To the reader: each result here is what a machine-learned model estimates the named functional would give, not a calculation or measurement. Some random noise has been added.

Here the pairing energy (energy released on pairing) for neutral defects for Br on S's site next to interstitial Ru in 2H-MoS2 (P63/mmc) is given by ML-predicted HSE06 as 0.02 eV.
Evaluating the separation energy per unit area (after relaxation, impurity kept on the side that minimizes the energy) for the Bi(0001)-on-In$_2$O$_3$(110) (bixbyite structure) interface carrying carbon at 2.50 monolayer coverage (remark: this method failed a lab check: a work of adhesion's change between two substrates) with ML-predicted r2SCAN+rVV10 gives about 0.7 J m⁻².
The ML-predicted r2SCAN interface segregation energy (referenced to the dopant inside the semiconductor, negative if the best interface site attracts it) for the NiGe/Si(111) heterointerface hosting interstitial boron (remark: an idealized interface) is -2.93 eV.
We consider the CuPd(110)/LaAlO$_3$(10$\bar{1}$4) (rhombohedral perovskite structure) boundary decorated with hydrogen at 7.4 atoms per nm² (remark: not checked against measurements), for which the ML-predicted r2SCAN relaxed work of adhesion is about 0.87 J m⁻².
[ML-predicted HSE06] The binding energy (energy released when two neutral defects form a neutral pair) for the aluminum adatom paired with one nickel atom adsorbed on the sheet at nearest-neighbour distance in MoS$_2$ monolayer is 2.0 eV.
Evaluating the capture energy (drop in energy on adding one neutral interstitial to the neutral cluster) for a vacant site bordered by one Sn in substitutional positions in Si after capturing the tantalum interstitial with ML-predicted HSE06 gives 2.7 eV.
Next is substitutional tin on the Ge site sitting between the VSn$_2$ film and the Ge(111) surface (remark: an idealized interface), where ML-predicted r2SCAN puts the bulk-to-interface transfer energy (dopant energy at the best interface site minus that in the semiconductor) at 0.1 eV.
For the attachment energy (one extra neutral interstitial joining a neutral cluster, positive if bound) of interstitial zinc trapped by the vacancy-dopant cluster NV in diamond cubic Si (Fd-3m), ML-predicted HSE06 yields 4.16 eV.
Going by ML-predicted r2SCAN, the segregation energy (dopant energy at the best interface site minus that inside the semiconductor) for amorphous Ga$_2$O$_3$ on Si(001) with interstitial titanium at the interface (remark: an idealized interface; a learned potential made the glass) should be -1.8 eV.
The ML-predicted HSE06 prediction for the binding energy for neutral pair from neutral constituents (isolated defects minus complex) of nitrogen incorporated on the germanium sublattice adjacent to gallium incorporated on the silicon sublattice (NGe–GaSi) in zinc blende SiGe (chemically ordered alloy) is 1.96 eV.
In the case of an extra lithium atom between lattice sites where ErSi meets Ge(001) (remark: an idealized interface), the interface segregation energy from ML-predicted r2SCAN is -0.50 eV.
Within the ML-predicted r2SCAN approximation, the interfacial segregation energy for magnesium at a site normally held by Si at the interface of Pt on Si(110) (remark: an idealized interface) takes the value about -3.6 eV.
